Estimated by a model fitted to DFT

GaP (F-43m), Mo on interstitial sites in charge state +1, zinc-blende
functional: ML-estimated r2SCAN
activation energy for migration: 1.24 eV

GeO2 (P42/mnm), migration of interstitial molybdenum, rutile, charge +4
functional: ML-estimated HSE06
long-range migration barrier: 1.86 eV

ZnSe (F-43m), W_Zn–V_Zn pair carrying total charge 0, zinc-blende
functional: ML-r2SCAN
kinetic barrier to long-range diffusion: 1.98 eV

rutile TiO2, interstitial Pd atom in charge state +3
functional: ML-predicted r2SCAN
rate-limiting migration barrier: 0.86 eV

SiC, Cd substituting C and migrating via a C vacancy in charge state +2, 3C
functional: ML-r2SCAN
migration energy: 5.42 eV

TaC, In substituting C and migrating via a C vacancy, rock-salt
functional: ML-predicted r2SCAN
migration energy: 4.81 eV

Ge, Si interstitial with charge 0, diamond-cubic
functional: ML-r2SCAN
migration barrier: 0.63 eV

bixbyite Sc2O3, interstitial W atoms in the +2 charge state
functional: surrogate HSE06
migration barrier: 2.44 eV

Hf0.5Zr0.5O2 in hafnia's polar orthorhombic form, with Hf and Zr in alternate (001) planes, interstitially diffusing Cu with charge 0
functional: ML-estimated r2SCAN
migration energy: 1.21 eV

AlN, Ni interstitial in the +1 charge state, wurtzite
functional: surrogate r2SCAN
kinetic barrier to long-range diffusion: 0.98 eV

GaN (P63mc), Ru migration by the interstitial mechanism, wurtzite, charge +1
functional: surrogate r2SCAN
activation energy for migration: 1.24 eV

Si2N2O (Cmc21), Zn_i with charge +1, orthorhombic
functional: ML-estimated HSE06
migration barrier: 0.4 eV

BeO, +1 state of Cr on interstitial sites, wurtzite
functional: surrogate r2SCAN
diffusion barrier: 1.51 eV

MgO (Fm-3m), Ti_Mg–V_Mg pair with charge -1, rock-salt
functional: ML-predicted r2SCAN
migration barrier: 2.84 eV

CdTe (F-43m), mobile interstitial Sn [+2], zinc-blende
functional: surrogate r2SCAN
long-range migration barrier: 0.95 eV

Nb, Al(Nb) diffusing via V(Nb), bcc
functional: ML-r2SCAN
energy barrier for diffusion (excluding formation): 0.97 eV